{"compound": "ScTe", "space_group": "Fm-3m", "system": "Te–Sc exchange defect, charge: 0", "method": "ML-r²SCAN", "E_f (close antisite pair) [eV]": 5.62}
{"compound": "MgBeSn2As4", "space_group": "I-4", "system": "Be–Sn exchange defect, charge: 0", "method": "ML-r²SCAN", "E_f (close antisite pair) [eV]": 0.87}